crystal & symmetry & system & method & result \\
\hline
Ag2TeO3 & No. 14 & - & ML-r2SCAN shifted to the HSE06 gap & birefringence at long wavelengths 0.068 \\
Ba3H6SnO7P & P-1 & - & ML-r2SCAN+rVV10 & vibrational free energy (50 K) 136.3 meV/atom \\
Cu2MgUO6 & No. 14 & - & ML-r2SCAN & elastic constant (C66) 56.2 GPa \\
VRu2Ir & No. 1 & - & ML-r2SCAN & longitudinal sound speed 6.29 km/s \\
Rb24PbCd7I40 & No. 119 & - & ML-HSEsol & volume 44.5 Å³ per atom \\
Y2GaPb5 & No. 123 & - & ML-r2SCAN & absorption of a small sphere in water (700 to 1350 nm) 2.74 μm²/μm³ \\
LaHCl2 & No. 194 & - & ML-r2SCAN+rVV10 and r2SCAN & strongest infrared line's intensity 2624 km/mol \\
Gd2Ag2O2TeSe & No. 11 & - & ML-r2SCAN shifted to the HSE06 gap & efficiency of an ideal solar cell 0.5 μm thick by direct absorption 20.2 % \\
Zr3Ru2Ag & No. 123 & - & ML-r2SCAN & unscreened plasma energy of free electrons 4.01 eV \\
Cs4RbLiFe2F12 & No. 166 & - & ML-r2SCAN & refractive index 1.520 \\
MgIn3ON3 & No. 31 & - & ML-r2SCAN & density 5.92 g/cm³ \\
Mg2Si5S2O16 & No. 14 & absolute temperature 300 K & ML-r2SCAN & lattice thermal diffusivity 2.02 mm²/s \\
NaLiYF5 & No. 15 & - & ML-r2SCAN+rVV10 shifted to the HSE06 gap & onset of direct absorption at 10 per μm 9.97 eV \\
Ba3Ra2Bi10Pt5O30 & P-1 & at 300 K & ML-r2SCAN & heat capacity weighted anharmonic linewidth percent of frequency 3.97 \\
Sr(SH)Br & No. 166 & - & ML-r2SCAN+rVV10 & net magnetic moment 0.000 μB per atom \\
LaSe3 & P21/m & - & ML-r2SCAN with spin–orbit coupling & conduction spin splitting 0.0 meV \\
CaPd2Al & No. 194 & - & ML-r2SCAN & interband ε2 (2 eV) 5.00 \\
Rh2AuSn & No. 123 & - & ML-r2SCAN & colour CIELAB (L*) 80.0 \\
PaTa2Al3O12 & No. 4 & - & ML-r2SCAN shifted to the HSE06 gap & efficiency of an ideal solar cell 0.5 μm thick by direct absorption 0.1 % \\
Ag4Zn3In2 & No. 2 & - & ML-r2SCAN & mean sound speed 1.78 km/s \\
La2MgRuO6 & No. 187 & - & ML-r2SCAN & vibrational free energy (298 K) 29 meV/atom \\
Zr8ZnSbIr2 & No. 160 & - & ML-r2SCAN & lowest plasma frequency 1.85 eV \\
Tb4NiGe4Ir3 & R3 & - & ML-r2SCAN & resistivity times mean free path along best axis 21.7 ×10⁻¹⁶ Ω m² \\
K2PtF6 & Fm-3m & - & ML-HSE06 & predicted least direct gap with spin-orbit coupling 4.79 eV \\